* zinc in silver at 900 K: ML-r2SCAN segregation free energy at grain boundaries (ΔF_seg) -0.15 eV